Machine-learning estimates, not calculations

estimated r2SCAN+rVV10 run on tetragonal dihafnium silicide (101) covered by monoclinic tantalum diarsenide (10-1) finished: work of separation per unit area = 2.52 J/m2
estimated r2SCAN+rVV10 run on rhombohedral thallium antimony telluride (0001) covered by hexagonal iron monostannide (10-10) (remark: this method failed a lab check: work of separation) finished: work of separation per unit area = 0.67 J/m2
estimated r2SCAN+rVV10 run on Ag(001) on TiO2(110) (rutile structure) (remark: this method failed a lab check: a work of adhesion's change between two substrates) finished: interface separation energy = 1.07 J/m2
estimated r2SCAN+rVV10 run on rhombohedral yttrium oxyfluoride (01-12) covered by face-centered cubic platinum(111) (remark: this method failed a lab check: work of separation) finished: work of separation per unit area = 1.16 J/m2